Surrogate-model predictions

{"compound": "GaAs", "system": "Clᵢ–Nᵢ", "method": "ML-estimated hybrid DFT (HSE06)", "complex binding energy (positive = bound) for Fermi level at the valence band maximum [eV]": 0.58}
{"compound": "2H-WS₂", "system": "Niᵢ–Wᵢ", "method": "ML-estimated hybrid DFT (HSE06)", "complex binding energy (positive = bound) for (Niᵢ–Wᵢ)′ formed from Niᵢ× + Wᵢ′ [eV]": 0.64}
{"compound": "Ge", "space_group": "Fd-3m", "system": "Mo migration by the vacancy mechanism, diamond-cubic, on Ge's site, paired with a vacancy of Ge, charge -1", "method": "estimated DFT (r2SCAN)", "migration barrier [eV]": 1.23}
{"compound": "h-BN", "space_group": "P63/mmc", "system": "Ca on B's site next to a vacancy of B", "method": "ML-predicted hybrid DFT (HSE06)", "complex binding energy (positive = bound) for (Ca_{B}–Vac_{B})′′ formed from Ca_{B}′ + Vac_{B}′ [eV]": 1.9}
{"compound": "α-Al₂O₃", "space_group": "R3̄c, No. 167", "system": "Be_{Al}–Fᵢ", "method": "ML-estimated hybrid DFT (HSE06)", "remark": "shallow levels aren't counted", "(0/-1) thermodynamic transition level below the conduction band edge [eV]": 6.18}
{"compound": "hexagonal La₂O₃", "space_group": "P3̄m1, No. 164", "system": "Cl interstitial migration, q=+3", "method": "ML-DFT (r2SCAN)", "migration barrier [eV]": 1.64}
{"compound": "AlN", "system": "Zr_{Al}–Mnᵢ", "method": "estimated hybrid DFT (HSE06)", "remark": "shallow levels aren't counted", "(+4/+3) thermodynamic transition level above the valence band edge [eV]": 0.18}
{"compound": "zinc-blende GaSb", "space_group": "F-43m", "system": "Zn on Ga's site next to interstitial Fe", "method": "estimated hybrid DFT (HSE06)", "complex binding energy (positive = bound) for (Zn_{Ga}–Feᵢ)• formed from Zn_{Ga}′ + Feᵢ• + h⁺ [eV]": 0.38}
{"compound": "rhombohedral YOF", "space_group": "R3̄m, No. 166", "system": "Hf interstitial migration, q=+4", "method": "estimated DFT (r2SCAN)", "migration barrier [eV]": 2.14}
{"compound": "Si₂N₂O", "space_group": "Cmc2₁, No. 36", "system": "Cd_{Si}–N_{O}", "method": "surrogate hybrid DFT (HSE06)", "complex binding energy (positive = bound) for Fermi level in the middle of the gap [eV]": -1.1}
{"compound": "AlAs", "system": "Ca_{Al}–Sn_{Al}", "method": "ML-estimated hybrid DFT (HSE06)", "remark": "shallow levels aren't counted", "(+1/0) thermodynamic transition level above the valence band edge [eV]": 0.05}
{"compound": "anatase (TiO₂)", "system": "Cl_{O}–Y_{Ti}", "method": "ML-estimated hybrid DFT (HSE06)", "remark": "shallow levels aren't counted", "(+6/+2) thermodynamic transition level above the valence band edge [eV]": 0.85}
{"compound": "GaP", "system": "C_{Ga}–Ca_{Ga}", "method": "ML-hybrid DFT (HSE06)", "complex binding energy (positive = bound) for (C_{Ga}–Ca_{Ga})′′ formed from C_{Ga}′ + Ca_{Ga}′ [eV]": 0.28}
{"compound": "c-In₂O₃", "system": "Ca_{In}–Ge_{In}", "method": "ML-hybrid DFT (HSE06)", "complex binding energy (positive = bound) for neutral defects [eV]": 2.54}
{"compound": "diamond cubic Si", "space_group": "Fd-3m", "system": "Cu on Si's site next to N on Si's site", "method": "ML-hybrid DFT (HSE06)", "remark": "shallow levels aren't counted", "(0/-1) thermodynamic transition level below the conduction band edge [eV]": 0.59}
{"compound": "ceria (CeO2)", "space_group": "Fm-3m, no. 225", "system": "pair made of substitutional manganese on the cerium site and interstitial chromium", "method": "estimated hybrid DFT (HSE06)", "remark": "shallow levels aren't counted", "(+1/0) thermodynamic transition level below the conduction band edge [eV]": 1.21}
{"compound": "monoclinic HfO2", "space_group": "P21/c", "system": "Be on Hf's site next to Mn on Hf's site", "method": "surrogate hybrid DFT (HSE06)", "remark": "shallow levels aren't counted", "(-1/-2) thermodynamic transition level above the valence band edge [eV]": 1.93}
{"compound": "rutile SnO2", "space_group": "P42/mnm", "system": "C on O's site next to Ca on Sn's site", "method": "estimated hybrid DFT (HSE06)", "complex binding energy (positive = bound) for (C_{O}–Ca_{Sn})•• formed from C_{O}•••• + Ca_{Sn}′′ [eV]": 4.31}
{"compound": "GaN", "system": "Ca_{Ga}–W_{Ga}", "method": "ML-predicted hybrid DFT (HSE06)", "complex binding energy (positive = bound) for (Ca_{Ga}–W_{Ga})• formed from Ca_{Ga}′ + W_{Ga}•• [eV]": 1.15}
{"compound": "4H-SiC", "system": "Mg_{Si}–Si_{C}", "method": "surrogate hybrid DFT (HSE06)", "remark": "shallow levels aren't counted", "(0/-1) thermodynamic transition level above the valence band edge [eV]": 1.39}
{"compound": "β-Si₃N₄", "system": "Hᵢ–Kᵢ", "method": "ML-estimated hybrid DFT (HSE06)", "complex binding energy (positive = bound) for (Hᵢ–Kᵢ)′′ formed from Hᵢ′ + Kᵢ′ [eV]": 0.02}
{"compound": "ZnTe", "space_group": "F-43m", "system": "N migration by the interstitial mechanism, zinc-blende, charge +1", "method": "estimated hybrid DFT (HSE06)", "migration barrier [eV]": 0.95}
{"compound": "m-ZrO₂", "system": "Si_{Zr}–Nᵢ", "method": "surrogate hybrid DFT (HSE06)", "complex binding energy (positive = bound) for (Si_{Zr}–Nᵢ)••• formed from Si_{Zr}× + Nᵢ••• [eV]": 2.22}
{"compound": "monoclinic Ga₂O₃", "system": "Hf_{Ga}–Re_{Ga}", "method": "ML-hybrid DFT (HSE06)", "remark": "shallow levels aren't counted", "(+2/+1) thermodynamic transition level above the valence band edge [eV]": 3.17}
{"compound": "zinc-blende Si₀.₅Ge₀.₅", "system": "P_{Si}–Cuᵢ, ordered alloy", "method": "estimated hybrid DFT (HSE06)", "complex binding energy (positive = bound) for neutral defects [eV]": 0.76}
{"compound": "ordered Hf₀.₅Zr₀.₅O₂", "space_group": "Pc, No. 7", "system": "Li_{Zr}–P_{O}, ordered alloy", "method": "ML-predicted hybrid DFT (HSE06)", "complex binding energy (positive = bound) for (Li_{Zr}–P_{O})•••• formed from Li_{Zr}′ + P_{O}••••• [eV]": 5.3}
{"compound": "CuAu-I ordered In₀.₅Ga₀.₅As", "space_group": "P4̄m2, No. 115", "system": "Re_{Ga}–Zn_{Ga}, ordered alloy", "method": "ML-estimated hybrid DFT (HSE06)", "remark": "shallow levels aren't counted", "(+1/0) thermodynamic transition level above the valence band edge [eV]": 0.4}
{"compound": "zinc-blende ZnS", "space_group": "F-43m", "system": "Na on Zn's site next to Zr on Zn's site", "method": "ML-hybrid DFT (HSE06)", "remark": "shallow levels aren't counted", "(+1/0) thermodynamic transition level below the conduction band edge [eV]": 0.68}
{"compound": "cuprite (Cu₂O)", "system": "O_{Cu}–Te_{O}", "method": "ML-hybrid DFT (HSE06)", "remark": "shallow levels aren't counted", "(0/-1) thermodynamic transition level above the valence band edge [eV]": 1.28}
{"compound": "ZnO", "system": "H interstitial migration, q=-1", "method": "ML-estimated DFT (r2SCAN)", "migration barrier [eV]": 1.13}
{"compound": "wurtzite BeO", "space_group": "P63mc", "system": "Ga on O's site next to Hf on Be's site", "method": "ML-hybrid DFT (HSE06)", "remark": "shallow levels aren't counted", "(-2/-3) thermodynamic transition level above the valence band edge [eV]": 8.41}
{"compound": "C", "space_group": "Fd-3m", "system": "As on C's site next to Se on C's site", "method": "estimated hybrid DFT (HSE06)", "remark": "shallow levels aren't counted", "(+2/+1) thermodynamic transition level above the valence band edge [eV]": 1.41}